Machine-learning estimates, not calculations

[surrogate DFT-HSE06] zinc telluride ZnTe, pair made of a Zn vacancy and Mg at the Zn position (remark: shallow levels aren't counted): (−/2−) CTL above the VBM = 0.53 eV